## V2WF8 (vanadium tungsten fluoride) [C2/m]
ML-r2SCAN+U results
max. atomic-sphere spin moment ms: 2.0 μ_B